These notes report only estimates from a machine-learned model of what the named methods would give, not calculations or measurements. Some random noise has been added.

For the Zn3V complex in diamond-cubic Ge (Fd-3m) after capturing an interstitial boron atom, we find the ML-HSE06 hybrid DFT attachment energy (one extra neutral interstitial joining a neutral cluster, positive if bound) to be 2.7 eV.
ML-r2SCAN meta-GGA best-site segregation energy (interface minus semiconductor interior) for germanium occupying one Si site sitting between the PdSi (MnP type) film and the Si(110) surface (remark: an idealized interface): -0.04 eV.
The short answer is that the ML-r2SCAN+rVV10 interfacial work of separation for an overlayer of TiN(001) on Ti-terminated 312 MAX-type Ti3AlC2(0001) with 4.1e14 atoms/cm² of nitrogen at the buried interface (remark: this method has passed no lab check, and failed one on pairs that react) is 1.4 J m-2.
Next is the Sb_O-Zn_i complex in B4 zinc oxide, where ML-HSE06 hybrid DFT puts the complex binding energy for neutral defects (energy cost of separating the pair) at 1.7 eV.
Method: ML-HSE06 hybrid DFT; property: binding energy for neutral pair from neutral constituents (energy cost of separating the pair); structure: the Hf-Na pair (Hf_{Ge}–Na_{i}) in zinc blende SiGe (F-43m, compositionally ordered alloy); value: 0.9 eV.
In this work, the interfacial work of separation for the Mg(0001)/B-terminated aluminium diboride-type ScB2(11-21) stack with hydrogen at 0.43 monolayer coverage between the layers (remark: not checked against measurements) at the ML-r2SCAN meta-GGA level is 2.0 J m-2.
For a system consisting of tin at a site normally held by Si at the interface of Si(100) with an overlayer of NbN (remark: an idealized interface), the ML-r2SCAN meta-GGA bulk-to-interface transfer energy (dopant energy at the best interface site minus that in the semiconductor) is about -0.1 eV.
ML-HSE06 hybrid DFT binding energy (positive if they attract) (between neutral defects) for a Bi–S defect pair (Bi_In–Sᵢ) in zinc-blende indium(III) phosphide (F4̄3m, cubic): 1.32 eV.
Property: minimum segregation energy (interface minus semiconductor interior, at the most favourable site); system: substitutional magnesium at the interface of Ge(100) with an overlayer of YCu2 (remark: an idealized interface); ML-r2SCAN meta-GGA value: -2.05 eV.
System: the Fe<sub>i</sub>–Fe<sub>i</sub> center in monoclinic ZrO<sub>2</sub> (#14); functional: ML-HSE06 hybrid DFT; binding energy (neutral pair from neutral constituents, positive if bound): about 0.50 eV.
According to ML-r2SCAN meta-GGA, the energy of segregation (dopant at the optimal interface site minus dopant in the semiconductor) for the Hf_i defect at the junction of Sb and Si(100) (remark: an idealized interface) equals about -1.0 eV.
Next is the complex formed by substitutional Ti and the O interstitial (Ti$_{Ge}$–O$_{i}$) in diamond-cubic germanium, where ML-HSE06 hybrid DFT puts the binding energy of the complex (> 0 is attractive) for neutral pair from neutral constituents at about 2.0 eV.
For Sr substituting for Ge paired with Sb substituting for Si (Sr_Ge–Sb_Si) in zinc-blende SiGe (#216, atomically ordered alloy), we find the ML-HSE06 hybrid DFT binding energy E_b (neutral defects, isolated defects minus complex) to be 1.8 eV.
Estimated binding energy (positive if they attract) (between neutral defects) for a vacancy of As next to interstitial Ti in cubic BAs (F-43m) (ML-HSE06 hybrid DFT): 4.2 eV.
The ML-HSE06 hybrid DFT value of the binding energy Eb (neutral pair from neutral constituents, energy cost of separating the pair) for a B-for-Zn substitution complexed with an O monovacancy in wurtzite ZnO (#186) is -0.33 eV.
Question: For the Mn_i–Pt_i center in gallium antimonide-I, what is the binding energy (positive if they attract) (between neutral defects) in ML-HSE06 hybrid DFT? Answer: about 1.12 eV.
The ML-r2SCAN meta-GGA result for the segregation energy per dopant atom of the Sc2Pt (relaxed from COD 2106085)/Si(110) interface with interstitial manganese (remark: an idealized interface) is about -1.3 eV.
We consider phosphorus substituting for Si at the interface between Ca and Si(100) (remark: an idealized interface), for which the ML-r2SCAN meta-GGA bulk-to-interface transfer energy (dopant energy at the best interface site minus that in the semiconductor) is -1.9 eV.
